an ML model of a dielectric-dependent hybrid+SOC predicts that the junction between LaAl0.75Lu0.25O3 and PbTiO3 on GdScO3(001) (remark: this method failed a lab check) has a hole barrier from the first layer into the second of -0.9 eV.
ML-r2SCAN predicts that Ca3Sn13As3S13 (I4mm) has a phonon-limited resistivity at 300 K of 74 μΩ cm.
ML-r2SCAN predicts that Ga2Fe2Ni6BC (P3m1) has a shear modulus of 63 GPa.
ML-HSE06+SOC gives the junction between Ge and In0.25Ga0.75As on In0.8125Ga0.1875P(110) (remark: this method failed a lab check) an electron barrier from the first layer into the second of 0.0 eV.
ML-r2SCAN gives a neutral O-site vacancy (VO) in BeWSiO6 (P312) (O-rich) a formation energy of 5.0 eV.
ML-HSE06 gives GaOF (P41212) a predicted band gap of 5.0 eV.
ML-r2SCAN gives Y2Ta3Al18In (P42/n) a plasma frequency of 3.0 eV.
ML-HSE06 gives Ba8Co8Fe23 (I4mm) a predicted band gap of 0.0 eV.